According to ML-HSE, the (110) face of trirutile MgSb2O6 (from the bulk band edges) has a valence band maximum below the vacuum level of 9.34 eV. According to ML-GGA-PBEsol, cubic CaCu4Ag (#216) has a resistivity ρ at 300 K of 8.5 μΩ cm. According to ML-r²SCAN, amorphous Fe-B-Ta (19 at.% B and 10 at.% Ta, balance Fe) (remark: a learned potential made the glass) has a density of 8.89 g/cc. At the ML-HSE level, tetragonal ScIn(AsO4)2 (#119) shows an estimated bandgap of 4.87 eV. At the ML-r²SCAN+rVV10 level, amorphous Pb51Zr49 oxide (remark: a learned potential made the glass) shows a density of 6.85 g/cc. According to ML-r²SCAN with HSE06's shift, amorphous Sn20As5Te75 (remark: a learned potential made the glass; this method failed a lab check) has an estimated Tauc band gap of 0.30 eV. According to ML-r²SCAN, Li2Ca7Ga3 (I4/mmm) has a shear modulus of elasticity of 18.4 GPa. At the ML-r²SCAN+rVV10 level, amorphous Zr59Si36Ti5 oxide (remark: a learned potential made the glass) shows a formation energy of -3.36 eV atom⁻¹. At the ML-r²SCAN level, BaPd5Ge3 (Cmcm) shows a resistivity ρ at 300 K of 50 μΩ cm. At the ML-r²SCAN level, NaMgN (Pnma) shows an electronic part of the relative permittivity at the r²SCAN level of 4.79. According to ML-r²SCAN+U+rVV10, tetragonal K4W2SI10 (#139) has an effective hole mass of 1.77 m_e. According to ML-r²SCAN, cubic Sm3BiO6 (#206) (T = 300 K) has a κL (isotopically pure) of 3.4 W/mK. At the ML-r²SCAN+rVV10 level, amorphous Y38B34Hf28 oxide (remark: a learned potential made the glass) shows a density of 5.78 g/cc. At the ML-r²SCAN+rVV10 level, the (110) face of tetragonal AgZnAlSe3 (#122) shows a valence band maximum below the vacuum level of 6.06 eV. At the ML-HSE level, amorphous Ga65Ta35 oxynitride with 36% N (remark: a learned potential made the glass) shows an estimated band gap including tail states of 3.43 eV. At the ML-r²SCAN level, orthorhombic Hf4C3N (#59) shows a ħω_p of 4.59 eV. According to ML-r²SCAN+U, neutral V_Mn in orthorhombic CaBiMn2O6 (#31) (Mn-rich conditions) has an E_form of 5.24 eV. According to ML-r²SCAN+rVV10, the interchange of one In atom and one Mg atom in tetragonal AgMg2InTe4 (#121) (charge: 0) has a formation energy of a pair of neighbouring anti-site defects of 0.25 eV. According to ML-PBEsol+SOC, HfAuSn2 (P4/nmm) has a resistivity ρ at 300 K of 31.0 μΩ cm. At the ML-r²SCAN+rVV10 level, amorphous Te-Ga-Sn (30 at.% Ga and 5 at.% Sn, balance Te) (remark: a learned potential made the glass) shows a density of 5.46 g/cc. According to ML-r²SCAN+U and HSE06, rhombohedral GaBO3 (#167) has a high-frequency dielectric constant of 3.32. According to ML-r²SCAN+rVV10 with HSE06 band edges, Pm-3m FeRh(100) on P21/c La2Si2O7(001) (remark: this method failed a lab check) has an electron Schottky barrier of 2.91 eV. According to ML-r²SCAN, a neutral In vacancy in Ca3In2Si3O12 (Ia-3d) (In-rich) has an E_form of 10.20 eV. According to ML-r²SCAN, Au3Pd2Ag (Pnma) has a formation energy per atom of -0.09 eV atom⁻¹. At the ML-r²SCAN+rVV10 level, Ag2ZnSiS4(010) covered by GeS2(001) (remark: this method failed a lab check) shows a work of separation (WoS) of 0.21 J/m2. At the ML-r²SCAN level, trigonal LuAl3O6 (#156) shows an estimated bandgap of 4.89 eV. At the ML-r²SCAN+rVV10 level, triclinic MnGa2Te3O (#1) (T = 300 K) shows a κL (isotopically pure) of 3.7 W/mK. At the ML-r²SCAN level, orthorhombic Sr3ZrSc7Ag6 (#71) shows an estimated bandgap of 0.00 eV. According to ML-r²SCAN+rVV10, C8H18BrLiN2F4 (Fdd2) has a bulk modulus of 14.7 GPa. According to ML-r²SCAN, quasi-harmonic to first order, Li2WO4 (P-1) has a mean linear thermal expansion coefficient at 300 K from r2SCAN of 19.5 ppm/°C. At the ML-r²SCAN with HSE06 band edges level, V_Er in monoclinic ErMoO4Br (#12) (Δμ at the growth limit of lowest defect ΔHf) (remark: further charges may be stable) shows a defect formation energy with EF halfway between the VBM and CBM of 4.19 eV. According to ML-r²SCAN with hybrid band edges, the InGaSb2/a-TiO2 interface (remark: a learned potential made the glass; this method failed a lab check) has a conduction band offset (barrier for electrons) of 1.38 eV.